# Estimates from a network trained on simulations for materials that may not exist (not first-principles results)

* amorphous Sn47In34Zr19 oxide: ML-r²SCAN+rVV10 (remark: a learned potential made the glass) density 6.4 g/cm³
* amorphous P49Co22Zr29: ML-DFT (r2SCAN) (remark: a learned potential made the glass) density 5.8 g/cm³
* a-La₀.₉₆Ti₀.₀₄O₁.₅₂: ML-r²SCAN+rVV10 (remark: a learned potential made the glass) density 6.1 g/cm³
* a-Si₀.₄₅B₀.₃₉Mg₀.₁Sn₀.₀₆O₁.₇₀₅: ML-r²SCAN+rVV10 (remark: a learned potential made the glass) density 2.5 g/cm³
* a-Si₀.₄₂La₀.₃₂B₀.₁₅P₀.₁₁O₁.₈₂: ML-r²SCAN+rVV10 (remark: a learned potential made the glass) density 3.8 g/cm³
* amorphous Ca87In13 oxide: ML-r²SCAN+rVV10 (remark: a learned potential made the glass) density 3.5 g/cm³
* amorphous Zr78Si12Al10 oxide: ML-r²SCAN+rVV10 (remark: a learned potential made the glass) density 5.0 g/cm³
* a-Zr₀.₄₄Si₀.₃₃La₀.₂₃O₁.₈₈₅: ML-r²SCAN+rVV10 (remark: a learned potential made the glass) density 4.7 g/cm³
* a-Ga₀.₆₃Si₀.₃₂Ba₀.₀₅O₁.₆₃₅: ML-r²SCAN+rVV10 (remark: a learned potential made the glass) density 4.1 g/cm³
* a-GaAlOxNy (Ga:Al = 52:48, O:N = 80:20): ML-r²SCAN+rVV10 (remark: a learned potential made the glass) density 4.3 g/cm³
* amorphous Mo62Si38 oxide: ML-r²SCAN+rVV10 (remark: a learned potential made the glass) density 3.7 g/cm³
* Co₀.₅₆Zr₀.₁₅Si₀.₂₃P₀.₀₆ metallic glass: ML-DFT (r2SCAN) (remark: a learned potential made the glass) density 7.2 g/cm³
* a-Hf₀.₈₁Ti₀.₁₉O₂: ML-r²SCAN+rVV10 (remark: a learned potential made the glass) density 8.6 g/cm³
* amorphous La48Zn40Ge12 oxide: ML-r²SCAN+rVV10 (remark: a learned potential made the glass) density 5.9 g/cm³
* amorphous Mo61Zr39 oxide: ML-r²SCAN+rVV10 (remark: a learned potential made the glass) density 5.0 g/cm³
* amorphous Zn60W20Si20 oxide: ML-r²SCAN+rVV10 (remark: a learned potential made the glass) density 5.2 g/cm³
* a-Al₀.₆Si₀.₁₉B₀.₁₂Sr₀.₀₉O₁.₅₅: ML-r²SCAN+rVV10 (remark: a learned potential made the glass) density 2.9 g/cm³
* a-Y₀.₇₉La₀.₂₁O₁.₅: ML-r²SCAN+rVV10 (remark: a learned potential made the glass) density 5.3 g/cm³
* amorphous Si57Co28Ge15 oxide: ML-r²SCAN+rVV10 (remark: a learned potential made the glass) density 3.0 g/cm³
* a-SiNbBOxNy (Si:Nb:B = 81:16:3, O:N = 74:26): ML-r²SCAN+rVV10 (remark: a learned potential made the glass) density 2.9 g/cm³
* amorphous B41Ge32Ga27 oxide: ML-r²SCAN+rVV10 (remark: a learned potential made the glass) density 3.4 g/cm³
* amorphous Zn85Al15 oxide: ML-r²SCAN+rVV10 (remark: a learned potential made the glass) density 5.1 g/cm³
* Fe₀.₇₁Sr₀.₂₃Co₀.₀₆ metallic glass: ML-DFT (r2SCAN) (remark: a learned potential made the glass) density 5.5 g/cm³
* a-Ge₀.₁₈Sb₀.₂₆Te₀.₅₆: ML-r²SCAN+rVV10 (remark: a learned potential made the glass) density 5.7 g/cm³
* a-Ge₀.₄₄Sb₀.₁₅Te₀.₃₃Se₀.₀₈: ML-r²SCAN+rVV10 (remark: a learned potential made the glass) density 5.5 g/cm³
* a-La₀.₉₃Nb₀.₀₇O₁.₅₇: ML-r²SCAN+rVV10 (remark: a learned potential made the glass) density 6.1 g/cm³
* a-Ge₀.₂₈Te₀.₅₁S₀.₂₁: ML-r²SCAN+rVV10 (remark: a learned potential made the glass) density 4.7 g/cm³
* a-Ge₀.₂₄Si₀.₂Se₀.₅₆: ML-r²SCAN+rVV10 (remark: a learned potential made the glass) density 4.0 g/cm³
* Zr₀.₆₈Ca₀.₃₂ metallic glass: ML-DFT (r2SCAN) (remark: a learned potential made the glass) density 4.3 g/cm³
* a-ScSiLiAlOxNy (Sc:Si:Li:Al = 55:24:17:4, O:N = 86:14): ML-r²SCAN+rVV10 (remark: a learned potential made the glass) density 3.3 g/cm³
* a-HfSiZrOxNy (Hf:Si:Zr = 63:26:11, O:N = 41:59): ML-r²SCAN+rVV10 (remark: a learned potential made the glass) density 8.0 g/cm³
* a-In₀.₄₃Al₀.₃₄Si₀.₂₃O₁.₆₁₅: ML-r²SCAN+rVV10 (remark: a learned potential made the glass) density 4.6 g/cm³